Estimates from a network trained on simulations for known or invented materials (not simulated directly)

crystal	symmetry	case	functional	remark	result
solid solution of thallium in tungsten at a temperature of 750 K	-	-	ML-r2SCAN	-	free energy of segregation to grain boundaries -1.86 eV
Rb$_3$Lu$_2$Cl$_9$	#164	-	ML-r²SCAN+rVV10	-	shear modulus 10.3 GPa
Na8N2Te	I41md	Na vacancy	ML-r²SCAN with HSE06 band edges	further charges may be stable	transition level above valence band (0/-1) 0.78 eV
InAsP (P fraction 0.875)/InAlSb (In fraction 0.0625) heterojunction, pseudomorphic on InP(001)	-	-	ML-HSE06 + SOC	this method failed a lab check	hole barrier from the first layer into the second -0.88 eV